Machine-learning estimates, not calculations

compound, space group, system, theory, remark, result
AsGa, -, (Si_Ga–Se_As) defect complex, ML-estimated HSE06, -, binding energy (positive if they attract) (between neutral defects) -0.1 eV
molybdenite (MoS2), "P6_3/mmc, No. 194", (Si_Mo–Ga_S) defect complex, ML-predicted HSE06, -, binding energy (positive if they attract) (Ga_S(0) + Si_Mo(0) → Ga_S–Si_Mo(0)) 1.27 eV
Al2O3, R-3c, "P migration by the interstitial mechanism, corundum, charge +1", ML-predicted r2SCAN, -, migration barrier 2.06 eV
GaN, -, (Se_N–C_Ga) defect complex, ML-predicted HSE06, shallow levels aren't counted, transition level above valence band (+1/0) 3.07 eV
cubic diamond (C), -, (Be_C–Au_C) defect complex, surrogate HSE06, -, binding energy (positive if they attract) (Fermi level at mid-gap) 3.58 eV
m-HfO2, -, (Fe_i–In_Hf) defect complex, estimated HSE06, shallow levels aren't counted, transition level above valence band (-2/-3) 5.5 eV
InGaZnO4, P2/m, "Sb on Zn's site next to W on In's site, an ordered alloy", surrogate HSE06, -, binding energy (positive if they attract) (Sb_Zn(+1) + W_In(+1) → Sb_Zn–W_In(+2)) -0.19 eV
monoclinic Ga2O3, -, (Co_i–C_O) defect complex, ML-HSE06, shallow levels aren't counted, transition level above valence band (+2/+1) 2.48 eV
3C-CSi, -, (Y_Si–Sb_C) defect complex, ML-estimated HSE06, -, binding energy (positive if they attract) (Fermi level at the conduction band's bottom) 0.63 eV
2H-WS2, P63/mmc, vacancy of W next to interstitial Ni, ML-estimated HSE06, -, binding energy (positive if they attract) (v_W(-2) + Ni_i(0) → v_W–Ni_i(-2)) 1.82 eV
wurtzite BeO, -, (Fe_i–Ga_O) defect complex, estimated HSE06, -, binding energy (positive if they attract) (between neutral defects) 4.26 eV
InP, -, "V_In-mediated Cd_In diffusion, net charge -4", estimated HSE06, -, migration barrier 1.87 eV